Predictions of a model fitted to DFT for possibly hypothetical materials.

compound  theory  remark  electron barrier [eV]
LaS contact on InP(110)  ML-r2SCAN with HSE06 band edges  this method failed a lab check  0.30